Within ML-r²SCAN+rVV10, the neutral sulfur vacancy (V_S) in triclinic Li₃Y₁₇S₂₇ (P1) (S-rich growth conditions) is found to have a formation energy of 4.3 eV.
A neutral Ru vacancy in Ru3P4 (C2/m) (Ru-rich) was studied in ML-r²SCAN, where its formation energy equals 2.1 eV.
The neutral selenium vacancy (V_Se) in triclinic BaGdTe₄AuSe₅ (P1) (Se-rich growth conditions) was studied in ML-r²SCAN+rVV10, where its formation energy equals 0.9 eV.
Within ML-r²SCAN+rVV10, a neutral S vacancy in KAlP2S6 (Fdd2) (S-rich) is found to have a formation energy of 1.1 eV.
The neutral nitrogen vacancy (V_N) in trigonal CaLu₄Hf₃N₂ (P3̄m1) (N-rich growth conditions) was studied in ML-r²SCAN, where its formation energy equals 4.4 eV.
A neutral K vacancy in KGd2H2S2 (R-3m) (K-rich) was studied in ML-r²SCAN, where its formation energy equals 1.6 eV.
A neutral O vacancy in Ba2Ca3O5 (R-3m) (O-rich) was studied in ML-r²SCAN, where its formation energy equals 6.4 eV.
Within ML-r²SCAN, the neutral aluminum vacancy (V_Al) in hexagonal ZnPd₂Al₃ (P6/mmm) (Al-rich growth conditions) is found to have a formation energy of 1.3 eV.
A neutral O vacancy in CeVO4 (I41/amd) (O-rich) was studied in ML-r²SCAN, where its formation energy equals 5.6 eV.
Within ML-r²SCAN, the neutral carbon vacancy (Vac_C) in monoclinic Nb₂V₃C₄ (C2/m) (C-rich growth conditions) is found to have a formation energy of 0.9 eV.
A neutral Sm vacancy in SmTm2BeFe2Si5 (I4/mmm) (Sm-rich) was studied in ML-r²SCAN, where its formation energy equals 4.5 eV.
The neutral rhenium vacancy (V_Re) in hexagonal Hf₆RePb₂ (P6̄2m) (Re-rich growth conditions) was studied in ML-r²SCAN, where its formation energy equals 2.3 eV.
The neutral phosphorus vacancy (V_P) in monoclinic Li₂NiP (P2₁/m) (P-rich growth conditions) was studied in ML-r²SCAN, where its formation energy equals 3.4 eV.
A neutral O vacancy in PbAcO2Cl (I4mm) (O-rich) was studied in ML-r²SCAN, where its formation energy equals 5.1 eV.
Within ML-r²SCAN+rVV10, a neutral Mn vacancy in CdMnSe2 (I-42d) (Mn-rich) is found to have a formation energy of 3.9 eV.
A neutral O vacancy in AgNb7O12 (P21/c) (O-rich) was studied in ML-r²SCAN, where its formation energy equals 4.8 eV.
Within ML-r²SCAN, the neutral oxygen vacancy (V_O) in hexagonal K₃GdGe₂O₇ (P6₃/mcm) (O-rich growth conditions) is found to have a formation energy of 3.9 eV.
The neutral iridium vacancy (V_Ir) in orthorhombic GdIrTa₂ (Cmcm) (Ir-rich growth conditions) was studied in ML-PBEsol, where its formation energy equals 4.0 eV.
Within ML-r²SCAN, the neutral rhodium vacancy (V_Rh) in orthorhombic Rh₈Si₅N₄ (Cmmm) (Rh-rich growth conditions) is found to have a formation energy of 1.4 eV.
A neutral O vacancy in Sr2CuO3 (Immm) (O-rich) was studied in ML-r²SCAN, where its formation energy equals 2.8 eV.
Within ML-r²SCAN, a neutral Sr vacancy in Na12SrRh4 (Im-3) (Sr-rich) is found to have a formation energy of 2.0 eV.
The neutral niobium vacancy (V_Nb) in monoclinic Nb₇La₆B₈ (Pm) (Nb-rich growth conditions) was studied in ML-r²SCAN, where its formation energy equals 2.4 eV.
Within ML-r²SCAN, the neutral vanadium vacancy (Vac_V) in tetragonal V₄PbC₂ (P4) (V-rich growth conditions) is found to have a formation energy of 2.1 eV.
Within ML-r²SCAN+U, the neutral gallium vacancy (V_Ga) in orthorhombic perovskite GdGaO₃ (Ga-rich growth conditions) is found to have a formation energy of 9.5 eV.